Estimates, from a fitted model

# ML-estimated fundamental band gap [eV]; ML-estimated Young modulus [GPa]; ML-estimated volume per atom V₀ [Å³]
Bi2Te0.25Se2.75, 0.35, 51, 28.8
MnH4C6Br3, 3.05, 16.4, 16.10
As1.2Ge3NaP1.8, 1.83, 45.1, 23.1
In1.92Cu0.08Se2.85, 1.49, 38.1, 28.1
BaP6 (Pm-3m, no. 221), 1.81, 39.3, 23.8
GeTe0.25S0.75, 0.98, 44.5, 23.0
Co2.9Cu0.1O4P, 1.77, 159, 10.37
Bi0.12Sb1.88Te2S, 0.42, 48.2, 29.7
TiAg2PbSe4, 1.04, 32.9, 24.9
Lu4Sn(SeO)4, 1.31, 101, 18.54
Sm4Y2TeO8, 3.09, 135, 16.53
BaEu4O15Ti4, 3.10, 233, 12.37
CrTe8Cu6W (F-43m), 0.61, 49.1, 25.4
K3Nb2AsS11, 2.06, 28.3, 24.8
KBiAs2O7, 3.46, 68, 15.06
Rb12Si3Mo4Se2S18, 1.79, 27.0, 28.8
Ag2S4SiZn0.95Ba0.05, 3.15, 56, 20.8
PbClF0.64I0.36, 3.48, 34.8, 24.8
SrSnHgSe4, 2.06, 41.5, 29.0
Ca3CdC4O12, 5.61, 79, 11.76
Rb2ReH9, 5.51, 18.9, 13.66
Ba0.92Mg0.08Ge2, 0.87, 58, 28.1
K3CeP2Se0.03S7.97 (P2_1/c, no. 14), 2.58, 30.0, 26.3
EuHgBS4, 2.01, 51, 21.4